tetragonal Ag8Si2Zr [P4_2/mmc], (210) surface plane | ML-r²SCAN | WF 4.34 eV
hexagonal AgLi6As4 [P-6m2] | ML-r²SCAN | unscreened plasma frequency 3.16 eV
β-Ga2O3/β-Sc0.5In0.5GaO3, pseudomorphic on β-Al0.5In0.25Ga1.25O3(−201) | an ML model of a dielectric-dependent hybrid+SOC (remark: this method failed a lab check) | band offset CBM(β-Sc0.5In0.5GaO3) − CBM(β-Ga2O3) 0.31 eV
bilayer Pt2SbCl2 | ML-r2SCAN+rVV10 (remark: this method failed a lab check) | energy per unit area required to separate the layers 0.346 J m⁻²
monoclinic K4AgVSiBr12 [P2/m] | ML-r2SCAN+U+rVV10 | shear modulus G 7.8 GPa
Ge5InP [C2/m] | ML-PBEsol+SOC | resistivity ρ at 300 K 45.6 μΩ·cm
orthorhombic Zn9Cd2TeSe10 [Imm2] | an ML model of an optimally tuned hybrid with spin-orbit coupling | predicted energy band gap 2.26 eV
monoclinic Sr2HfSiB2O9 [Pc] | ML-HSE06 | ε∞ 3.06
orthorhombic Ta2Ni3S8 [Pbam], Br_S defect | ML-HSE06 (remark: further charges may be stable) | ε(+/0) − Ev 0.82 eV
CaGeMoO6 [P312] | ML-r²SCAN | effective mass of electrons 0.98 m0
I solute in Ni at 700 K | ML-r²SCAN | free energy of grain boundary segregation -1.31 eV
monoclinic Na2Ca24CrCo6SeO40 [Pc] | ML-r2SCAN+U, with HSE06's ε∞ | low-frequency dielectric constant 15.0
orthorhombic ScIrPtGa [Pmmm] | ML-r2SCAN+rVV10 | predicted energy band gap 0.00 eV
In0.125Ga0.875As/In0.4375Ga0.5625As on InP(001) | ML-HSE06+SOC (remark: this method failed a lab check) | band offset VBM(In0.125Ga0.875As) − VBM(In0.4375Ga0.5625As) 0.11 eV
rhombohedral Ag6SbAsSe6 [R3c] | ML-r²SCAN | shear modulus G 9.3 GPa
monoclinic CuGe2P3 [Cc] | ML-r2SCAN+rVV10 | E_f -0.14 eV per atom